Output of a DFT surrogate for materials that may not exist (not simulated directly).

At the ML-r2SCAN level, YSb9O6 [P4mm, tetragonal] shows a formation energy per atom of -1.24 eV/atom.
According to ML-r²SCAN+rVV10 with HSE06 band edges, a SrS(100)/SnO2(100) junction has a VBM of the film relative to the substrate of 2.50 eV.
At the ML-r²SCAN+rVV10 with HSE06 band edges level, Hf(0001)/Sr-terminated orthorhombic perovskite-type SrZrO3(101) shows an electron barrier height of 0.74 eV.
At the ML model of a dielectric-dependent hybrid with spin–orbit coupling level, the Ba0.5Pb0.5Zr0.5Sn0.5O3/SrHf0.5Sn0.5O3 heterojunction, pseudomorphic on LSAT(001) (remark: this method failed a lab check) shows a CBM of the second layer relative to the first layer of 1.84 eV.